# Neural-network predictions for known or invented materials (not calculations)

[ML-r²SCAN+U+rVV10] CoLi2O2 (No. 164): estimated least direct gap = 3.31 eV
[ML-HSE] RbGeBrF2 (No. 8): estimated least direct gap = 4.19 eV
[ML-r²SCAN+rVV10] Y2BeTe4 (No. 227): estimated least direct gap = 0.34 eV
[ML-GW (G0W0 from r²SCAN)] Mo2Sn5O12 (No. 5): estimated least direct gap = 2.10 eV
[ML-r²SCAN] SnPtSr2O6 (No. 14): estimated least direct gap = 1.22 eV
[ML-HSE] C6H10F2N4 (No. 14): estimated least direct gap = 5.09 eV
[ML-r²SCAN+rVV10] NaBiP2Se6 (P21): estimated least direct gap = 2.00 eV
[ML-r²SCAN+U] MnGaO3 (P63cm): estimated least direct gap = 1.36 eV
[ML-r²SCAN] ZrAlBO5 (No. 14): estimated least direct gap = 4.60 eV
[ML-r²SCANh] OsZr2O6 (No. 15): estimated least direct gap = 1.53 eV
[ML-HSE] Ge14H18N2O3S (No. 2): estimated least direct gap = 2.77 eV
[ML-HSE] MnScInSe3 (P21/m): estimated least direct gap = 1.79 eV
[ML-r²SCAN+U] CrCuTlF6 (No. 14): estimated least direct gap = 0.88 eV
[ML-r²SCAN] CsNaPbO3 (I-4m2): estimated least direct gap = 1.76 eV
[ML-HSE] Ba4Sr8CaSn3Te16 (Cmm2): estimated least direct gap = 1.69 eV
[ML-HSE] WIn2O6 (No. 58): estimated least direct gap = 3.96 eV
[ML-r²SCAN+rVV10] Rb2AgScCl6 (P21/c): estimated least direct gap = 3.45 eV
[ML-HSE] Pr3Ge2O7Cl3 (No. 4) (remark: 4f levels left out): estimated least direct gap = 5.86 eV
[ML-r²SCAN] Sc3Al12BO24 (P21): estimated least direct gap = 5.09 eV
[ML-HSE06+D3] AlScAs2 (No. 122): estimated least direct gap = 2.18 eV
[ML-r²SCAN] SrHgS2O8 (No. 51): estimated least direct gap = 3.23 eV
[ML-r²SCAN] BSnSbO6 (No. 149): estimated least direct gap = 2.61 eV
[ML-HSE] KNbSnGeO7 (C2/m): estimated least direct gap = 4.70 eV
[ML-r²SCAN+U+rVV10] Sn8H16CuO12 (No. 58): estimated least direct gap = 1.73 eV